ML estimates for known or invented materials (not simulated directly).

ML-r2SCAN meta-GGA run on NbN2 (niobium nitride) [P4/mmm, #123] finished: 550 nm reflectance = 42 %